# Output of a DFT surrogate for materials that may not exist (not simulated directly)

Calculations on amorphous Te0.67Ca0.33O0.636N0.689 with ML-r2SCAN+rVV10 (remark: a learned potential made the glass) yield a per-atom formation energy of -1.01 eV atom⁻¹.
With ML-r2SCAN+rVV10, we obtain for amorphous Al48Y42Hf10 oxide (remark: a learned potential made the glass) a per-atom formation energy of -3.57 eV atom⁻¹.
Calculations on amorphous 69.3TiO2-30.7Y2O3 (mol%) with ML-r2SCAN+rVV10 (remark: a learned potential made the glass) yield a per-atom formation energy of -3.62 eV atom⁻¹.
Calculations on amorphous 72.6ZrO2-11.7Al2O3-15.6SiO2 (mol%) with ML-r2SCAN+rVV10 (remark: a learned potential made the glass) yield a per-atom formation energy of -3.47 eV atom⁻¹.
With ML-r2SCAN+rVV10, we obtain for amorphous Y65B29P6 oxide (remark: a learned potential made the glass) a per-atom formation energy of -3.47 eV atom⁻¹.
With ML-r2SCAN+rVV10, we obtain for amorphous Ga26Sb5Zr69 (remark: a learned potential made the glass) a per-atom formation energy of -0.34 eV atom⁻¹.
Calculations on amorphous 72ZrO2-28WO3 (mol%) with ML-r2SCAN+rVV10 (remark: a learned potential made the glass) yield a per-atom formation energy of -3.17 eV atom⁻¹.
Calculations on amorphous 53.7SnO2-14.3Ga2O3-25.1ZnO-6.9ZrO2 (mol%) with ML-r2SCAN+rVV10 (remark: a learned potential made the glass) yield a per-atom formation energy of -1.90 eV atom⁻¹.